Surrogate-model predictions:

ML-DFT (PBEsol) run on ordered Ba0.5Ca0.5Si2 in #55 finished: ρ(300 K) = 63 μΩ cm
ML-r2SCAN meta-GGA run on In7GeS12 in #84 finished: ρ(300 K) = 92 μΩ cm
ML-r2SCAN meta-GGA run on Zr3V4SnGeB12 in #191 finished: ρ(300 K) = 24 μΩ cm
ML-r2SCAN meta-GGA run on HfAgGe2 in #129 finished: ρ(300 K) = 24 μΩ cm
ML-r2SCAN meta-GGA run on Sc4CaSi7 in I212121 finished: ρ(300 K) = 45 μΩ cm
ML-PBEsol with spin–orbit coupling run on Mo2C in P63/mmc finished: ρ(300 K) = 22 μΩ cm
ML-PBEsol with spin–orbit coupling run on Y2Zr6Fe2Ni in #38 finished: ρ(300 K) = 151 μΩ cm
ML-DFT (PBEsol) run on TiMo2N4 in #12 finished: ρ(300 K) = 65 μΩ cm
ML-r2SCAN meta-GGA run on HfY2N in Cmmm finished: ρ(300 K) = 40 μΩ cm
ML-r2SCAN meta-GGA run on V2Re in #136 finished: ρ(300 K) = 27 μΩ cm
ML-PBEsol with spin–orbit coupling run on MnAsS in P21/c finished: ρ(300 K) = 82 μΩ cm
ML-DFT (PBEsol) run on ordered ScSb0.75P0.25 in #111 finished: ρ(300 K) = 31 μΩ cm
ML-DFT (PBEsol) run on SrMg8Ga4 in #139 finished: ρ(300 K) = 15 μΩ cm
ML-DFT (PBEsol) run on Pd5CuGe3 in #49 finished: ρ(300 K) = 26 μΩ cm
ML-r2SCAN meta-GGA run on Sr2In8HgIr in Pmmm finished: ρ(300 K) = 31 μΩ cm
ML-r2SCAN meta-GGA run on BaAg2Zn3 in #63 finished: ρ(300 K) = 40 μΩ cm